Approximate values from a learned model for known or invented materials (not first-principles results).

crystal  symmetry  case  theory  remark  result
Na4Pt3RuO8  C2/m  N on O's site, in the growth that favours it most  ML-r2SCAN with HSE06 band edges  further charges may be stable  formation energy with Fermi level in mid gap 2.32 eV
orthorhombic Cu2SiTeS2  Cmc2_1  H in an interstitial position  an ML model of the study of a defect (r2SCAN, against HSE06's band edges)  further charges may be stable  defect's formation energy in mid-gap, under the growth that favours it 1.41 eV
AgGa2AsS2  I-4m2  C on As's site, in the growth that favours it most  ML-r2SCAN+rVV10 with HSE06 band edges  further charges may be stable  formation energy with Fermi level in mid gap 1.89 eV
triclinic Ba3NaDy6BiS14  P-1  Y replacing Dy, growth conditions giving the lowest defect formation energy  ML-r2SCAN with HSE06 band edges  further charges may be stable  formation energy with Fermi level in mid gap -0.03 eV